Estimates for ideal, clean interfaces

tetragonal Mo2B(211) on top of tetragonal CuMnAs(001); ML-r²SCAN+rVV10; ideal work of separation 3.81 J/m²
hexagonal Nb2GaC(0001) on top of trigonal BaMg2As2(10-11); ML-r²SCAN+rVV10 (remark: this method failed a lab check: work of separation); ideal work of separation 1.82 J/m²
cubic CrN(100) on top of cubic Ge(110); ML-r²SCAN+rVV10; ideal work of separation 0.98 J/m²
cubic LaPt2(111) on top of cubic DyH2(111); ML-r²SCAN+rVV10; ideal work of separation 1.84 J/m²
cubic TiIr3(110) on top of cubic VTc(111); ML-r²SCAN+rVV10; ideal work of separation 6.26 J/m²
cubic Rh2P(111) on top of orthorhombic BaCu2S2(101); ML-r²SCAN+rVV10 (remark: this method failed a lab check: work of separation); ideal work of separation 1.48 J/m²
rhombohedral B13C2(0001) on top of cubic Ag(111); ML-r²SCAN+rVV10; ideal work of separation 2.24 J/m²
orthorhombic V2B3(010) on top of monoclinic Ga2O3(100); ML-r²SCAN+rVV10 (remark: this method failed a lab check: work of separation); ideal work of separation 2.72 J/m²
Al(001)/LiYF4(101); ML-r²SCAN+rVV10 (remark: this method failed a lab check: a work of adhesion's change between two substrates); ideal work of separation 0.38 J/m²
tetragonal CuAu(101) on top of cubic SrS(100); ML-r²SCAN+rVV10 (remark: this method failed a lab check: work of separation); ideal work of separation 0.92 J/m²
tetragonal PdHg(101) on top of tetragonal TeO2(100); ML-r²SCAN+rVV10 (remark: this method failed a lab check: work of separation); ideal work of separation 0.63 J/m²
cubic InP(110) on top of tetragonal BaTe2(101); ML-r²SCAN+rVV10; ideal work of separation 0.85 J/m²
tetragonal IrO2(100) on top of orthorhombic ScGe(111); ML-r²SCAN+rVV10; ideal work of separation 4.16 J/m²
monoclinic Cu2GeSe3(010) on top of cubic ThNiSn(110); ML-r²SCAN+rVV10; ideal work of separation 1.91 J/m²
orthorhombic FeB(110) on top of tetragonal La2BiO2(103); ML-r²SCAN+rVV10; ideal work of separation 1.43 J/m²
tetragonal Sr2Nb5O9(001) on top of hexagonal YSi2(10-11); ML-r²SCAN+rVV10; ideal work of separation 0.91 J/m²